Task: estimate the ML-r²SCAN+rVV10 result for the Sn₃As₂Se₆ (0001) surface (R3̄m, rhombohedral) (from the bulk band edges).
Answer: ionization potential 4.73 eV

Q: What does ML-r2SCAN give for Au₃In deposited on gallium nitride (0001)?
A: The interface energy is 1.03 J/m².

Task: estimate the ML-r²SCAN+rVV10 with HSE06 band edges result for monolayer α-In₂Se₃ (octahedral indium down) on a titanium carbide (100) electrode (remark: this method failed a lab check).
Answer: electron barrier -0.37 eV

Q: What does ML-r²SCAN+rVV10 give for P-3m1 HfTe2(0001) on I-42d CuInS2(101) (remark: this method failed a lab check)?
A: The work of separation is 0.22 J/m².

Task: estimate the ML-r²SCAN+U result for Mo₂Zn₂MnP₆O₂₃ (Pnc2, orthorhombic).
Answer: predicted band gap 1.14 eV

Task: estimate the ML-HSE06 + SOC result for a Cd₀.₈₁₂₅Mg₀.₁₈₇₅S₀.₈₁₂₅Te₀.₁₈₇₅/Zn₀.₇₅Cd₀.₁₈₇₅Mg₀.₀₆₂₅S₀.₃₇₅Se₀.₆₂₅ heterostructure, pseudomorphic on Ge(110) (remark: this method failed a lab check).
Answer: hole barrier from the first layer into the second 0.30 eV

Q: What does ML-HSE06 give for a-SiYOxNy (Si:Y = 58:42, O:N = 62:38) (remark: a learned potential made the glass)?
A: The predicted gap with tail states is 4.36 eV.

Q: What does ML-r2SCAN give for Li solute in Cu at 500 K?
A: The free energy of segregation to grain boundaries is -0.25 eV.

Task: estimate the ML-r²SCAN with hybrid band edges result for an amorphous Y₀.₉Hf₀.₁O₁.₁₃N₀.₂₈/SiGe stack (remark: a learned potential made the glass; this method failed a lab check).
Answer: electron barrier 1.57 eV

Task: estimate the ML-r²SCAN+rVV10 result for an indium(101) [I4/mmm]/tellurium dioxide (110) [P4₁2₁2] junction (remark: this method failed a lab check).
Answer: work of separation 0.73 J/m²

Q: What does ML-r2SCAN give for a Sr₃Si/amorphous zirconia stack, with 4.5 interfacial O atoms per nm² (remark: a learned potential made the glass; this method failed a lab check)?
A: The effective work function is 3.47 eV.

Q: What does ML-r²SCAN+rVV10 with HSE06 band edges give for ScNiSb(110) [F4̄3m] covered by rubidium iodate (112̄0) [R3m]?
A: The valence offset (film less substrate) is -2.93 eV.

Task: estimate the ML-r2SCAN result for a neutral Zr vacancy in Zr2CuN (Cmcm) (Zr-rich).
Answer: formation energy 3.39 eV

Task: estimate the ML-r²SCAN with hybrid band edges result for an amorphous Ta₀.₈Mg₀.₂O₂.₂/4H-SiC stack (remark: a learned potential made the glass; this method failed a lab check).
Answer: electron barrier 0.42 eV

Task: estimate the ML-r2SCAN result for Ca₆Zn₃SiGeIr₂ (Cm, monoclinic).
Answer: bulk modulus 48.2 GPa

Q: What does ML-r²SCAN+rVV10 give for a-Ti₀.₈₅Lu₀.₁₅O₁.₉₂₅ (remark: a learned potential made the glass)?
A: The Young's modulus is 123 GPa.

Q: What does ML-DD-RSH-CAM give for N_Se in DyAgBaSe₃ (P2₁/m, monoclinic) (remark: further charges may be stable; 4f levels left out)?
A: The transition level above valence band (0/-1) is 0.23 eV.

Q: What does ML-r²SCAN+rVV10 give for amorphous Ge27Si38S35 (remark: a learned potential made the glass)?
A: The formation energy is -0.16 eV/atom.

Task: estimate the ML-r²SCAN+rVV10 result for a-Sn₀.₆₆Zr₀.₂₃In₀.₁₁O₁.₉₄₅ (remark: a learned potential made the glass).
Answer: density 6.33 g/cm³

Q: What does ML-r²SCAN+rVV10 give for amorphous Ca52Zr39Sc9 oxynitride with 20% N (remark: a learned potential made the glass)?
A: The density is 4.04 g/cm³.

Q: What does ML-r2SCAN give for AlNpO₄ (C2/c, monoclinic)?
A: The shear modulus is 75 GPa.

Q: What does ML-r2SCAN give for NbTaO₄F₂ (Imma, orthorhombic)?
A: The hole mass is 2.06 m_e.

Task: estimate the ML model of a dielectric-dependent hybrid + SOC result for a lead zirconate/Ba₀.₅Sr₀.₅Zr₀.₂₅Hf₀.₇₅O₃ heterostructure, pseudomorphic on BaSn₀.₅Ti₀.₅O₃(001) (remark: this method failed a lab check).
Answer: electron barrier from the first layer into the second 1.24 eV

Task: estimate the ML-r²SCAN+rVV10 result for a-Hf₀.₈Si₀.₀₉Ta₀.₀₆Zr₀.₀₅O₂.₀₃ (remark: a learned potential made the glass).
Answer: formation energy -3.62 eV/atom